Surrogate-model predictions

ML-HSE06 run on diamond (C), As_C substitutional defect next to Bi occupying one C site finished: binding energy of the neutral pair = 1.77 eV
ML-estimated HSE06 run on wurtzite GaN (P63mc), Sc on Ga's site next to interstitial vanadium (V, which isn't a vacancy) finished: pairing energy (isolated defects minus complex) for Sc_Ga^{0} + vanadium_i^{0} → (Sc_Ga-vanadium_i)^{0} = 0.49 eV
surrogate HSE06 run on anatase TiO2 (I41/amd), substitutional S on the O sublattice paired with a H atom at an interstitial site (remark: shallow levels aren't counted) finished: energy of the +7/+5 transition below the conduction band bottom = 1.95 eV
ML-estimated HSE06 run on zinc-blende ZnS, La_Zn bound to a nearest-neighbour Zn vacancy, q = -1 finished: migration barrier = 1.76 eV